# Learned estimates of DFT results for real and hypothetical materials (not first-principles results)

ML-r²SCAN+rVV10 run on Sr3Sn2O7(100) (Cmcm) grown on CaMg2As2(0001) (P-3m1) finished: minimum interfacial distance = 2.00 angstrom
ML-r²SCAN+rVV10 run on SnSb2Te4(0001) (R-3m) grown on Al2Ge2O7(100) (C2/c) finished: minimum interfacial distance = 3.01 angstrom